# Surrogate-model predictions (not calculations)

We ran ML-r2SCAN meta-GGA on the (110) facet of InBi2N3 (indium bismuth nitride) in Cmc2_1 (from the bulk band edges) and found that its E_vac − E_VBM is 4.57 eV.